Ca(N$_{3}$)$_{2}$ (space group No. 70) by ML-r2SCANh (remark: without LO-TO splitting) → top zone-centre optical mode 2239 cm⁻¹
GeF4 (space group I4/mmm) by ML-r2SCAN and r2SCAN+rVV10 → static relative permittivity 7.4
MgCdTe$_{2}$ (space group No. 113) by ML-HSE06 → estimated band-gap energy 2.32 eV
copper containing dissolved iodine at 450 kelvin by ML-r2SCAN → ΔG$_{seg}$ at grain boundaries -1.31 eV
PdPt$_{4}$S$_{5}$ (space group No. 131), 300 K by ML-r2SCAN+rVV10 → monoisotopic lattice thermal conductivity 48 W m-1 K-1
P-3m1 Ta2C(01-11) on Cmcm BaPd(010) by ML-r2SCAN+rVV10 (remark: this method failed a lab check) → work of interfacial separation 1.52 J m⁻²
TiMn$_{2}$SiSn$_{2}$O$_{12}$ (space group No. 13) by ML-r2SCAN+U → ΔH$_{f}$ -2.28 eV/atom
melt-quenched amorphous Se-Sb-Ge (26 at.% Sb and 11 at.% Ge, balance Se) by ML-r2SCAN+D3 (remark: a learned potential made the glass) → estimated E$_{g}$ excluding tail states 1.64 eV